Within ML-r2SCAN with HSE06 band edges, V2Ga5 on N-terminated diamond(001) (remark: this method failed a lab check) is found to have an n-SBH of 3.3 eV.
Pt(001) on Ta2Si(112) (CuAl2 structure) was studied in ML-r2SCAN+rVV10 (remark: this method failed a lab check), where its separation work equals 5.5 J/m2.
Within ML-r2SCAN+rVV10 with HSE06 band edges, a F atom occupying a S lattice site (F_S) in Gd1 H1 S1 in P6̄m2, #187 (Δμ at the growth limit of lowest defect ΔHf) (remark: further charges may be stable) is found to have an energy of defect formation with the Fermi level at the gap centre of 0.3 eV.
Within ML-r²SCAN, Sc₂Sb deposited on H-terminated diamond(110) is found to have an interface energy of -0.1 J/m2.
Th vacancy migration in Th1 Zr2 in Pm3̄m, #221 (path: the easiest) was studied in ML-r2SCAN on a learned potential's paths, where its Em equals 0.6 eV.
Within ML-HSE06, AuZr2O2 in I4/mmm is found to have an estimated electronic band gap of 0.0 eV.
CaCu12 in Im-3 was studied in ML-r²SCAN, where its compression modulus equals 127 GPa.
A B atom occupying an O lattice site (B_O) in O12 Te1 Y6 in R3̄, #148 (Δμ at the growth limit of lowest defect ΔHf) was studied in ML-r2SCAN with HSE06 band edges (remark: further charges may be stable), where its energy of defect formation with the Fermi level at the gap centre equals 5.8 eV.
F-43m AlP(110) on I-43d Bi4Ge3O12(100) was studied in ML-r2SCAN+rVV10 (remark: this method failed a lab check), where its ideal work of separation (W_sep) equals 1.3 J/m2.
An Al vacancy defect (v_Al) in Al1 Ba4 Nb1 O8 in P2₁/c, #14 was studied in ML-r2SCAN with HSE06 band edges (remark: further charges may be stable), where its ε(0/−1) − Ev equals 1.7 eV.
tetragonal Sn(110) on orthorhombic CaTi₂O₄(010) was studied in ML-r2SCAN+rVV10 (remark: this method failed a lab check), where its ideal work of separation (W_sep) equals 1.3 J/m2.
Cd deposited on AlGaN₂(0001) was studied in ML-r²SCAN, where its interface energy equals 1.2 J/m2.